formula	space group	case	functional	result
Hf6Pa2V3Au9	P63/mmc	(10-10) surface	ML-RPBE	DFT-RPBE adsorption energy E_ads of H -0.80 eV
In4Li5Ru2Ta3	P31m, No. 157	(11-22) slab	ML-RPBE	DFT-RPBE adsorption energy E_ads of H -0.73 eV
Cs3C14	P-1	(01-1) surface	ML-RPBE	DFT-RPBE adsorption energy E_ads of H 0.04 eV
CuPZr	Pnma, No. 62	(210) slab	ML-r²SCAN	hydrogen adsorption energy calculated with the r²SCAN functional -0.47 eV